# Surrogate-model predictions for possibly hypothetical materials

| Formula | Symmetry | Case | Theory | Remark | Result |
|---|---|---|---|---|---|
| Pt5Ga3/Ge (111) | - | - | ML-DFT-r2SCAN | - | interfacial energy 0.22 J/m2 |
| Pb3Ca2O8 | No. 12 | - | ML-DFT-r2SCAN | - | bulk modulus K 100 GPa |
| OsKF8 | No. 129 | (110) slab | ML-DFT-r2SCAN | - | surface energy γ 0.06 J/m2 |
| NbRu (101)/Gd3NbO7 (111) contact, lattice match 2 | - | - | ML-r2SCAN+rVV10 with HSE06 band edges | this method failed a lab check; 4f levels left out | n-type barrier height 0.58 eV |
| crystalline Ru3W on amorphous HfO2 with 4.5 O/nm² between them | - | - | ML-DFT-r2SCAN | a learned potential made the glass; this method failed a lab check | WF_eff 4.69 eV |
| Sc4K5Fr15O16 | No. 44 | - | ML-DFT-r2SCAN | - | average lattice thermal conductivity κL at 300 K without isotope scattering (Boltzmann transport equation, r2SCAN) 0.50 W/m·K |
| fcc Au | - | Al at infinite dilution | ML-DFT-r2SCAN | - | dissolution energy from the elemental solute -0.82 eV |
| Ti4Sc4Zr10Hf | No. 162 | Hf–Sc exchange defect, charge: 0 | ML-DFT-r2SCAN | - | close anti-site pair energy -0.13 eV |
| PtIn2BaO6 | No. 14 | - | ML-DFT-HSE06 | - | predicted energy gap 3.11 eV |
| In2Al2Li3AsS6 | No. 2 | temperature: 300 | ML-r2SCAN+rVV10 | - | average lattice thermal conductivity κL at 300 K without isotope scattering (Boltzmann transport equation, r2SCAN) 5.5 W/m·K |
| Ti0.8Ba0.2O1.8 deposited on Ge | - | - | ML-r2SCAN with hybrid band edges | a learned potential made the glass; this method failed a lab check | conduction-edge offset (insulator minus the semiconductor) 1.58 eV |
| Ca12P6N | P-3m1 | - | ML-DFT-HSE06 | - | predicted energy gap 0.00 eV |
| GaSbO4 | I-4m2 | - | ML-DFT-HSE06 | - | predicted energy gap 3.25 eV |
| Au2Ag9Sc3S10 | No. 12 | nickel substitutional on silver, under the most favorable growth conditions for the defect | ML-r2SCAN+rVV10 with HSE06 band edges | further charges may be stable | midgap formation energy 0.77 eV |
| NaO2 | Pnnm | - | ML-DFT-r2SCAN | - | shear modulus 15.2 GPa |
| NbB (010)/BeO (11-20) stack | - | - | ML-r2SCAN+rVV10 | this method failed a lab check | work of separation 1.41 J/m2 |